Estimated by a model fitted to DFT

Pm-3m SrTiO3(110) on P3121 BeF2(10-11) was studied in estimated r2SCAN+rVV10, where its work of separation W_sep equals 1.21 J m-2.
the tetragonal K2HgO2(001)/tetragonal Cu2HgSiTe4(001) interface was studied in estimated r2SCAN+rVV10, where its work of separation W_sep equals 0.33 J m-2.
a Co(0001)/Mg-terminated MgB2(0001) stack was studied in estimated r2SCAN+rVV10 (remark: this method has passed no lab check, and failed one on pairs that react), where its work of separation W_sep equals 3.17 J m-2.
the cubic CoSi(111)/hexagonal Sc2O2S(0001) interface was studied in estimated r2SCAN+rVV10 (remark: this method failed a lab check: work of separation), where its work of separation W_sep equals 2.01 J m-2.
Within estimated r2SCAN+rVV10, the fcc Co(100)/cubic InP(110) interface (remark: this method failed a lab check: work of separation) is found to have a work of separation W_sep of 2.49 J m-2.
a Rh(111)/YTaO4(−111) stack was studied in estimated r2SCAN+rVV10 (remark: this method failed a lab check: a work of adhesion's change between two substrates), where its work of separation W_sep equals 1.17 J m-2.
Within estimated r2SCAN+rVV10, the hexagonal MoC(10-10)/cubic V3Sn(111) interface is found to have a work of separation W_sep of 4.81 J m-2.
Within estimated r2SCAN+rVV10, P42/mnm Bi2MgO6(110) on Fm-3m CaO(100) is found to have a work of separation W_sep of 1.58 J m-2.
the fcc Cu(110)/rhombohedral KNdS2(0001) interface was studied in estimated r2SCAN+rVV10 (remark: this method failed a lab check: work of separation), where its work of separation W_sep equals 0.42 J m-2.
the cubic HfC(100)/cubic ScPt(110) interface was studied in estimated r2SCAN+rVV10, where its work of separation W_sep equals 2.06 J m-2.
Within estimated r2SCAN+rVV10, I4/mcm CuAl2(110) on P63/mmc Ti3Al(10-10) is found to have a work of separation W_sep of 3.35 J m-2.
P-6m2 ZrTe(11-20) on Fm-3m Al(100) was studied in estimated r2SCAN+rVV10, where its work of separation W_sep equals 1.44 J m-2.
a Sr(001)/Ti2N(110) stack was studied in estimated r2SCAN+rVV10 (remark: this method has passed no lab check, and failed one on pairs that react), where its work of separation W_sep equals 1.54 J m-2.
Within estimated r2SCAN+rVV10, Fm-3m VH2(111) on Fd-3m MgCu2(100) is found to have a work of separation W_sep of 2.05 J m-2.
the tetragonal TiGa3(112)/A15 Nb3Te(110) interface was studied in estimated r2SCAN+rVV10, where its work of separation W_sep equals 4.26 J m-2.
the cubic SnF3(111)/hexagonal MoTe2(0001) interface was studied in estimated r2SCAN+rVV10, where its work of separation W_sep equals 0.17 J m-2.
the hexagonal MnAs(10-10)/CrB-type TaB(111) interface was studied in estimated r2SCAN+rVV10, where its work of separation W_sep equals 2.54 J m-2.
the rhombohedral MoB2(10-11)/hexagonal Nb3Se4(11-20) interface was studied in estimated r2SCAN+rVV10, where its work of separation W_sep equals 1.92 J m-2.
Within estimated r2SCAN+rVV10, the hexagonal VB2(10-11)/rhombohedral RbTmS2(0001) interface (remark: this method failed a lab check: work of separation) is found to have a work of separation W_sep of 0.39 J m-2.
Within estimated r2SCAN+rVV10, the tetragonal MoSi2(101)/fcc Rh(110) interface is found to have a work of separation W_sep of 5.38 J m-2.
the tetragonal ZnGeP2(101)/orthorhombic TlI(010) interface was studied in estimated r2SCAN+rVV10, where its work of separation W_sep equals 0.35 J m-2.
Within estimated r2SCAN+rVV10, a NiAl(110)/WSi2(110) stack (remark: this method has passed no lab check, and failed one on pairs that react) is found to have a work of separation W_sep of 3.42 J m-2.
the orthorhombic AuSn4(110)/bcc Nb(110) interface was studied in estimated r2SCAN+rVV10, where its work of separation W_sep equals 2.81 J m-2.
P4mm BaTiO3(100) on Fm-3m CeO2(110) was studied in estimated r2SCAN+rVV10, where its work of separation W_sep equals 1.83 J m-2.
Within estimated r2SCAN+rVV10, the orthorhombic SrZnO2(100)/cubic CdF2(111) interface is found to have a work of separation W_sep of 0.83 J m-2.
Within estimated r2SCAN+rVV10, the rhombohedral BaNiF6(11-20)/cubic GaN(110) interface is found to have a work of separation W_sep of 0.89 J m-2.
Within estimated r2SCAN+rVV10, the tetragonal Sr3Ti2O7(001)/orthorhombic BaCl2(001) interface is found to have a work of separation W_sep of 0.59 J m-2.
the monoclinic Ca3V2O8(100)/rock-salt LiF(100) interface was studied in estimated r2SCAN+rVV10, where its work of separation W_sep equals 0.54 J m-2.
Within estimated r2SCAN+rVV10, the orthorhombic Ag2O3(010)/tetragonal CaO2(001) interface is found to have a work of separation W_sep of 1.33 J m-2.
the orthorhombic ZrGe2(021)/tetragonal TiAl(101) interface was studied in estimated r2SCAN+rVV10, where its work of separation W_sep equals 2.81 J m-2.
the AlB2-type ThNi2(10-10)/tetragonal Bi2O2Se(103) interface was studied in estimated r2SCAN+rVV10 (remark: this method failed a lab check: work of separation), where its work of separation W_sep equals 2.57 J m-2.
Pt(001) on MgCO3(10−14) (calcite structure) was studied in estimated r2SCAN+rVV10 (remark: this method failed a lab check: a work of adhesion's change between two substrates), where its work of separation W_sep equals 0.61 J m-2.